Rough figures, taken from calculations and perturbed at random

Task: estimate the approximate HSE06 hybrid DFT result for a C self-interstitial complexed with a vanadium dopant on a Si site in 4H-SiC.
Answer: binding energy (positive means attraction) for vanadium_Si⁰ + Cᵢ⁰ -> (vanadium_Si–Cᵢ)⁰ 2.1 eV

Task: estimate the approximate HSE06 result for a nearest-neighbor pair of a carbon interstitial and substitutional arsenic on the carbon sublattice in C [Fd-3m].
Answer: binding energy (positive if they attract) (As_C(+1) + C_i(-1) → As_C–C_i(0)) 4.19 eV

Task: estimate the approximate HSE06 result for Ba on Hf's site next to Sc on Hf's site in monoclinic HfO2.
Answer: binding energy of the complex formed via Ba_Hf(-2) + Sc_Hf(-1) → Ba_Hf–Sc_Hf(-3) -0.34 eV

Q: What does approximate HSE06 give for the Ga_Mg-V_O complex in rock-salt MgO?
A: The defect-pair binding energy for Ga_Mg(-1) + v_O(0) → Ga_Mg–v_O(-1) is 0.63 eV.

Q: What does approximate HSE06 give for the 1NN complex of the Na_Cd substitutional defect with the Ga-on-Cd substitution in zinc-blende CdTe [F-43m]?
A: The binding energy (positive if they attract) (Fermi level at the conduction band's bottom) is 0.2 eV.

Q: What does approximate HSE06 give for F on O's site next to Nb on Ti's site in anatase (TiO2)?
A: The binding energy (positive if they attract) (F_O(+1) + Nb_Ti(+1) → F_O–Nb_Ti(+2)) is -0.16 eV.

Task: estimate the approximate HSE06 result for Ga on Sn's site next to Zn on Sn's site in rutile SnO2 (remark: the host may rearrange around Ga_Sn–Zn_Sn(0); the host may rearrange around Zn_Sn(+2)).
Answer: binding energy with the Fermi level at the valence band's top 0.61 eV

Q: What does approximate HSE06 give for the O vacancy and substitutional Na on the Sn site on neighbouring sites in alpha-SnO [P4/nmm]?
A: The binding energy of the +1 complex is 0.12 eV.